crystal; method; remark; threshold voltage shift ΔV_th [V]
amorphous SiO2–HfO2 dielectric stack incorporating a layer of P–Po–O with cation fractions of 75% P and 25% Po; ML-DFT-r2SCAN; "a learned potential made the glass; this method failed a lab check; the HfO2 is largely crystalline"; -1.000
amorphous SiO2–HfO2 dielectric stack incorporating a layer of Ag–U–O with cation fractions of 75% Ag and 25% U; ML-DFT-r2SCAN; "a learned potential made the glass; this method failed a lab check; the HfO2 is largely crystalline"; -0.714
amorphous SiO2–HfO2 dielectric stack incorporating a layer of Sc–Nd–O with cation fractions of 75% Sc and 25% Nd; ML-DFT-r2SCAN; "a learned potential made the glass; this method failed a lab check; the HfO2 is largely crystalline"; -0.256
amorphous SiO2–HfO2 dielectric stack incorporating a layer of Ti–Sc–O with cation fractions of 75% Ti and 25% Sc; ML-DFT-r2SCAN; "a learned potential made the glass; this method failed a lab check; the HfO2 is largely crystalline"; -0.066
amorphous SiO2/HfO2 with an oxide layer of Ra; ML-DFT-r2SCAN; "a learned potential made the glass; this method failed a lab check; the HfO2 is largely crystalline"; -1.120
amorphous SiO2–HfO2 dielectric stack incorporating a layer of Po–Tb–O with cation fractions of 75% Po and 25% Tb; ML-DFT-r2SCAN; "a learned potential made the glass; this method failed a lab check; the HfO2 is largely crystalline"; -0.786
amorphous SiO2–HfO2 dielectric stack incorporating a layer of Sn–Yb–O with cation fractions of 75% Sn and 25% Yb; ML-DFT-r2SCAN; "a learned potential made the glass; this method failed a lab check; the HfO2 is largely crystalline"; -0.052
amorphous SiO2–HfO2 dielectric stack incorporating a layer of Ti–Nd–O with cation fractions of 75% Ti and 25% Nd; ML-DFT-r2SCAN; "a learned potential made the glass; this method failed a lab check; the HfO2 is largely crystalline"; -0.186